Machine-learning estimates for real and hypothetical materials

K0.5Ag0.5SbO3–PbSnO3 heterointerface on PrScO3(001) by an ML model of a dielectric-dependent hybrid with spin–orbit coupling (remark: this method failed a lab check) → conduction-band offset (second layer minus the first layer) 2.0 eV
La3Au4Ge4 (C2/m) by ML-r2SCAN → unscreened plasma frequency 2.8 eV